Machine-learning estimates, not calculations

[estimated r2SCAN+rVV10] P6₃/mmc Hf₃Al₃C₅(0001) on top of Pbam Y₄C₅(010): separation work = 2.71 J m-2
[estimated r2SCAN+rVV10] Pm3̄n W(100) on top of I4/mcm Fe₂B(001): separation work = 6.15 J m-2
[estimated r2SCAN+rVV10] Pmmn Cu₃Ge(100) on top of Pm3̄m LaZn(111): separation work = 2.23 J m-2
[estimated r2SCAN+rVV10] Au(001) on a Mo-terminated MoB₂(0001) (rhombohedral MoB₂ type) substrate (remark: this method has passed no lab check, and failed one on pairs that react): ideal work of separation (W_sep) = 3.85 J m-2
[estimated r2SCAN+rVV10] P4/mbm Ta3B2(110) on R-3c IrF3(0001) (remark: this method failed a lab check: work of separation): separation work = 5.49 J m-2
[estimated r2SCAN+rVV10] Immm Nb3B4(001) on Pm-3m LaZn(110): separation work = 3.25 J m-2
[estimated r2SCAN+rVV10] C2/m Pt₃Si(101̄) on top of P4̄m2 InGaSb₂(100) [zincblende (110)] (remark: this method failed a lab check: work of separation): separation work = 1.8 J m-2
[estimated r2SCAN+rVV10] Fd3̄m Fe₃O₄(100) on top of Pm3̄m Ti₃AlC(100): separation work = 4.3 J m-2
[estimated r2SCAN+rVV10] P4/nmm InBi(001) on top of I4/mmm NbPd₃(001): separation work = 2.27 J m-2
[estimated r2SCAN+rVV10] Pm3̄m RuAl(100) on top of I4/m Ta₄N₅(001): separation work = 5.82 J m-2
[estimated r2SCAN+rVV10] Pm3̄m ScRh₃(111) on top of Pm3̄m SrTiO₃(100) (remark: this method failed a lab check: work of separation): separation work = 1.85 J m-2
[estimated r2SCAN+rVV10] P6₃mc CdS(112̄0) on top of Fm3̄m KI(110): separation work = 0.3 J m-2
[estimated r2SCAN+rVV10] Sr(111) on Ta-ended TaN(10−12) (tungsten carbide structure) (remark: this method has passed no lab check, and failed one on pairs that react): ideal work of separation (W_sep) = 1.83 J m-2
[estimated r2SCAN+rVV10] I4/mcm W₂B(001) on top of C2/m CuAl(001): separation work = 4.57 J m-2
[estimated r2SCAN+rVV10] P6/mmm TiB₂(0001) on top of P6₃/mmc Zn(0001): separation work = 3.37 J m-2
[estimated r2SCAN+rVV10] Im3̄m Na(110) on top of R3m BaTiO₃(112̄0) (remark: this method failed a lab check: work of separation): separation work = 0.99 J m-2
[estimated r2SCAN+rVV10] Pm3̄m Ba₃SnO(110) on top of F4̄3m SiGe(110) (remark: this method failed a lab check: work of separation): separation work = 1.49 J m-2
[estimated r2SCAN+rVV10] Fm-3m YSb(100) on P4/mmm Ba2Nb5O9(001): separation work = 1.34 J m-2
[estimated r2SCAN+rVV10] Fm3̄m Ni(100) on top of Pnma Ru₂Si(100): separation work = 4.44 J m-2
[estimated r2SCAN+rVV10] I4/mmm Th2N2Te(103) on Fm-3m Li2Te(111): separation work = 0.67 J m-2
[estimated r2SCAN+rVV10] R-3m RbLuSe2(10-14) on R-3c CaCO3(10-11): separation work = 0.64 J m-2
[estimated r2SCAN+rVV10] Re(0001) on LaInO3(100) (orthorhombic perovskite structure) (remark: this method failed a lab check: a work of adhesion's change between two substrates): ideal work of separation (W_sep) = 2.14 J m-2
[estimated r2SCAN+rVV10] Fm3̄m MgSe(100) on top of Fd3̄m MgIn₂S₄(100): separation work = 0.4 J m-2
[estimated r2SCAN+rVV10] R-3m PdCoO2(0001) on Pmc21 AlInN2(010) [wurtzite (10-10)] (remark: this method failed a lab check: work of separation): separation work = 3.26 J m-2
[estimated r2SCAN+rVV10] Immm V3B4(001) on P6/mmm Li3N(11-20) (remark: this method failed a lab check: work of separation): separation work = 2.88 J m-2
[estimated r2SCAN+rVV10] P6₃/mmc Ti(0001) on top of Ccce AuSn₄(001): separation work = 2.97 J m-2
[estimated r2SCAN+rVV10] Pnma PtSi(101) on top of Pnma GdScO₃(100) (remark: this method failed a lab check: work of separation): separation work = 1.41 J m-2
[estimated r2SCAN+rVV10] Im3̄m Fe(100) on top of P6/mmm LaCu₂(0001): separation work = 2.78 J m-2
[estimated r2SCAN+rVV10] Cmc2₁ BaZnF₄(010) on top of Fm3̄m MgO(100): separation work = 0.41 J m-2
[estimated r2SCAN+rVV10] Im3̄m Ir₃Ge₇(100) on top of P2₁/c Co₂Al₉(001): separation work = 2.63 J m-2
[estimated r2SCAN+rVV10] I4/mmm La₂BiO₂(101) on top of Pnma Ni₂Ge(001): separation work = 1.96 J m-2
[estimated r2SCAN+rVV10] P2₁3 PdGa(110) on top of Fm3̄m Ir(110): separation work = 4.72 J m-2